Surrogate-model predictions

Within ML-r2SCAN+rVV10, SrZrO₃ (100) [Pm3̄m] with a NiF₂ (100) [P4₂/mnm] overlayer is found to have a work of separation (WoS) of 1.1 J/m². P6/mmm La10Si8O3(10-10) on P21/c MoO2(010) was studied in ML-r2SCAN+rVV10, where its work of separation (WoS) equals 1.8 J/m². Within ML-r2SCAN+rVV10, Pm-3m SrMg(100) on P63mc AlN(10-10) (remark: this method failed a lab check: work of separation) is found to have a work of separation (WoS) of 1.6 J/m². Within ML-r2SCAN+rVV10, ZnSiN₂ (010) [Pna2₁] with an YB₂ (101̄1) [P6/mmm] overlayer (remark: this method failed a lab check: work of separation) is found to have a work of separation (WoS) of 2.2 J/m². an Os (0001) coating on TaN-terminated TaN (101̄1) (tungsten carbide type) was studied in ML-r2SCAN+rVV10 (remark: this method has passed no lab check, and failed one on pairs that react), where its interfacial cleavage energy equals 4.1 J/m². Ti₅Te₄ (110) [I4/m] with a CaAg (001) [Cmcm] overlayer was studied in ML-r2SCAN+rVV10, where its work of separation (WoS) equals 1 J/m². R-3m RbLuSe2(10-14) on R-3m CaGa2As2(10-14) was studied in ML-r2SCAN+rVV10, where its work of separation (WoS) equals 0.9 J/m². Within ML-r2SCAN+rVV10, I4/mmm Mn2Au(103) on Pm-3m AuZn(100) is found to have a work of separation (WoS) of 2.5 J/m².